crystal	symmetry	functional	shear modulus of elasticity [GPa]
Tb₂NiAs₂	#194	ML-r²SCAN+D4	55
Y₁₀Sb₃Te₃	#189	ML-r²SCAN+rVV10	37
Na3Li3In2Te4	P1	ML-r²SCAN+rVV10	13
ZrIrIn	#139	ML-DFT (r2SCAN)	56
Ba₂La₇Sn₃Pd₅Au	#6	ML-DFT (r2SCAN)	19
Pd₈AuAl	#83	ML-DFT (r2SCAN)	46
Ti5Mn3Al3Co3W6	P1	ML-DFT (r2SCAN)	109
C₁₂H₈WCuN₈O₄	#15	ML-r²SCAN+rVV10	8
Cs3Co5P2Se14	P212121	ML-r²SCAN+rVV10	13
Rb2CdSnTe4	C2/c	ML-r²SCAN+rVV10	7
MoClF	#156	ML-r²SCAN+U+rVV10	14
Os2TaSc	P-3m1	ML-DFT (r2SCAN)	130